Values estimated by a neural network for known or invented materials (not calculations)

At the ML-HSE06 level, ordered SrSe$_{0.25}$Te$_{0.75}$ in P4/mmm, No. 123 shows an estimated band gap of 2.52 eV.
At the ML-r2SCAN level, Ba$_{3}$TiO$_{4}$(O$_{2}$) in R3c, No. 161 shows a hole eff. mass of 4.9 m_0.
According to ML-PBEsol+U, V$_{2}$WO$_{7}$ in P-1, No. 2 has an ε$_{∞}$ of 7.32.
According to an ML model of a learned potential, amorphous Ta51Si40Al9 oxide has a dens. of 4.63 g/cm^3.
At the ML-r2SCAN level, a neutral missing O atom (VO) in Ge(NpO$_{3}$)$_{2}$ in P2$_{1}$/c, No. 14 (O-rich) shows a ΔE$_{f}$ of 4.25 eV.
According to ML-r2SCAN, a crystalline Sb gate electrode on amorphous Al$_{2}$O$_{3}$, with 7 O/nm² at the interface (remark: a learned potential made the glass) has a work of separation W$_{sep}$ without relaxation of 2.00 J/m2.
According to ML-r2SCAN with hybrid band edges, the amorphous B$_{0.9}$Sc$_{0.1}$O$_{1.29}$N$_{0.14}$/In$_{2}$AsP interface (remark: a learned potential made the glass; this method failed a lab check) has a conduction-band offset ΔE$_{c}$ (B$_{0.9}$Sc$_{0.1}$O$_{1.29}$N$_{0.14}$ relative to In$_{2}$AsP) of 4.82 eV.
According to ML-r2SCAN+rVV10 with HSE06 band edges, the Pt$_{2}$Si (100) (I4/mmm)/Pb$_{3}$O$_{4}$ (100) (Pbam) interface (remark: this method failed a lab check) has an electron injection barrier of 0.28 eV.